# Values estimated by a neural network for known or invented materials (not calculations)

According to ML-r2SCAN, Ca2AgSn8 (P2/m) has a predicted band gap of 0.00 eV.

At the ML-r2SCAN+rVV10 level, amorphous hafnium niobium oxide (Nb/(Hf+Nb) = 0.07) (remark: a learned potential made the glass) shows a density of 9.18 g/cm³.

At the ML-r2SCAN level, the Co3Se(110) surface (I-4) shows an adsorption energy of H by r2SCAN of -0.24 eV.

At the ML-r2SCAN level, the RhSi15B8Bi8(021) surface (C2) shows a surface energy of 0.92 J/m².

At the ML-r2SCAN+rVV10 with HSE06 band edges level, monoclinic MgWO4(110) deposited on rhombohedral CsGeI3(11-20) shows a valence offset (film less substrate) of -3.55 eV.

According to ML-HSE06 with spin–orbit coupling, an In0.5625Al0.4375As/AlP0.3125Sb0.6875 heterostructure, coherently strained to (001)-oriented InP (remark: this method failed a lab check) has a hole barrier from the first layer into the second of -0.36 eV.

According to ML-r2SCAN+rVV10, two-layer SiAs2Te6 (remark: this method failed a lab check) has a work of separation of 0.339 J/m².

According to ML-r2SCAN+rVV10 with HSE06 band edges, Pmn21 Te2SO7(110) on F-43m CdSe(110), fit 2 has a valence offset (film less substrate) of -1.96 eV.

At the ML-PBEsol level, Dy4AlP2 (Cmcm) shows a resistivity at 300 K of 91 μΩ cm.

At the ML-r2SCAN level, Sr2MgFe3Ga4 (P-1) shows a shear modulus of 31.2 GPa.

According to ML-r2SCAN with HSE06 band edges, the V_{In} defect in InAl3As4 (P-43m) (in the growth that favours it most) (remark: further charges may be stable) has a formation energy with Fermi level in mid gap of 2.82 eV.

According to ML-r2SCAN, VRuP2 (Pmc21) has a plasma frequency of 1.87 eV.

At the ML-r2SCAN on a learned potential's paths level, O vacancy (V_{O}) diffusion in Y3InO (P-1) (path: the easiest) shows a migration barrier of 2.22 eV.

At the ML-r2SCAN level, the NaBaSnTaO6(211) surface (F-43m) shows a surface energy of 1.46 J/m².

According to ML-r2SCAN, NaMg3PS2 (R-3m) has a bulk modulus of 48.7 GPa.

According to ML-r2SCAN, AgInHfTe3 (Cmcm) has a bulk modulus of 32.4 GPa.